Surrogate-model predictions for possibly hypothetical materials (not simulated directly)

crystal & symmetry & case & theory & remark & result \\
\hline
Li2ZnSnTe4 & I-4 & neutral Sn vacancy, Sn-rich & ML-DFT (r2SCAN) & - & E_f 2.72 eV \\
non-crystalline tin-arsenic-tellurium-sulfur (8 at.% Sn, 13 at.% As, 56 at.% Te and 23 at.% S) & - & - & ML-r2SCAN+rVV10 & a learned potential made the glass & per-atom formation energy 0.01 eV per atom \\
potassium tetrahydridozincate & #11 & H vacancy (VH) & ML-r2SCAN with HSE06 band edges & further charges may be stable & trap level Et − Ev (+/0) 3.00 eV \\
ML InSe/Zr(0001) & - & - & ML-r2SCAN+rVV10 with HSE06 band edges & this method failed a lab check & Schottky barrier height for electrons 0.98 eV \\